Na6MoP4 [P42/nmc] by ML-r2SCAN => electron effective mass m* 1.93 m_e
CuMoO3 [R-3c], (02-21) facet by ML-r2SCAN => work function 4.77 eV
CaMgGeO4 [Pnma] by ML-r2SCAN => electron effective mass m* 0.43 m_e
copper (Cu), dilute Ge impurity by ML-r2SCAN => solution energy referenced to the solute's elemental chemical potential 0.05 eV
film of PrB6 (111) on BaAgP (10-10) by ML-r²SCAN+rVV10 with HSE06 band edges (remark: this method failed a lab check; 4f levels left out) => Schottky barrier height for electrons 0.56 eV
BaPt(PO4)2 [C2/m] by ML-r2SCAN => effective mass (holes) 3.13 m_e
barium metasilicate (BaSiO3) [C2/c], barium interstitial migration, ion charge: 2, path: the easiest by ML-HSE06 on a learned potential's paths => barrier height for migration 1.00 eV
RbSmO2 (10-14) on Sb2Te3 (0001) by ML-r²SCAN+rVV10 with HSE06 band edges (remark: 4f levels left out) => barrier height for holes going from RbSmO2 to Sb2Te3 -0.66 eV
Y5Ta3Pd6C [I4/mcm] by ML-r²SCAN, quasi-harmonic to first order => mean linear thermal expansion coefficient at 300 K from r2SCAN 9.3 10⁻⁶/K
La2Pt5B [I4mm] by ML-r2SCAN => G 35.8 GPa
PtSi2As4 [P-1] by ML-r²SCAN+rVV10 => bulk elastic modulus 90 GPa
45.5GeO2–40.9ZnO–13.6B2O3 glass (mol%) by ML-r²SCAN+rVV10 (remark: a learned potential made the glass) => ρ 4.21 g/cm^3
LaCoGe3 [I4mm], Co and Ge on each other's sites, charge: 0 by ML-r2SCAN => defect formation energy E_form of a closely spaced antisite pair 1.63 eV
Na2GaNbO5 [Ima2] by ML-HSE06 => estimated VBM–CBM gap 4.25 eV
La65N25B10 glass (density 2.615 g/cm³) by ML-r²SCAN+rVV10 (remark: a learned potential made the glass) => formation energy -0.54 eV/atom
Nb6Mo5Fe [Immm], (112) facet by ML-PBEsol => surface formation energy 2.89 J m-2
Be3ZnH8 [P2] by ML-r2SCAN => G 15.9 GPa
Cs2SrO2 [C2/m] by ML-r²SCAN and HSE06 => electronic dielectric constant 3.24
Ag2HfF6 [P-62m], Zr on Hf's site, in the growth that favours it most by ML-r²SCAN with HSE06 band edges (remark: further charges may be stable) => energy of defect formation with the Fermi level at the gap centre 0.59 eV
rubidium hexafluorostannate(IV) (Rb2SnF6) [Fm-3m], (110) facet, from the bulk band edges by ML-HSE06 => E_vac − E_VBM 10.65 eV
Ho2WO6 [P2/c], (013) facet, from the bulk band edges by ML-r2SCAN (remark: 4f levels left out) => E_vac − E_VBM 7.16 eV
MoSSe monolayer (Se side down) contacted by Tl (0001) by ML-r²SCAN+rVV10 with HSE06 band edges (remark: this method failed a lab check) => Schottky barrier height for electrons 0.45 eV
Mn3Y2Cu [P-3m1], (11-20) surface by ML-r2SCAN => surface formation energy 1.23 J m-2
ZnLaAgF6 [P3] by ML-r2SCAN => electronic dielectric constant 2.74
AgAl electrode on amorphous HfSiO4 by ML-r2SCAN (remark: a learned potential made the glass) => work of separation W_sep without relaxation 0.85 J m-2
CeFeSbO6 [P-31c] by ML-HSE06 => estimated VBM–CBM gap 3.07 eV
Ba3SnO (110)/Cu (111), fit 2 by ML-r²SCAN+rVV10 (remark: this method failed a lab check) => ideal work of separation (W_sep) 1.16 J m-2
Lu3Hf electrode on amorphous ZrO2, interfacial oxygen 4.5 nm⁻² by ML-r2SCAN (remark: a learned potential made the glass; this method failed a lab check) => Φ_m,eff 3.49 eV
(CO2)(SeO2F2) [Cmm2], (110) facet by ML-r²SCAN+rVV10 => surface formation energy 0.13 J m-2
GdGaO3 (100) on Ta3N5 (001) by ML-r²SCAN+rVV10 with HSE06 band edges (remark: 4f levels left out) => barrier height for holes going from GdGaO3 to Ta3N5 -2.33 eV
BaPd2Cu [R-3m] by ML-r2SCAN => Drude plasma frequency 3.99 eV
crystalline Ir3W on amorphous Al2O3 with 4.5 O/nm² between them by ML-r2SCAN (remark: a learned potential made the glass; this method failed a lab check) => Φ_m,eff 5.62 eV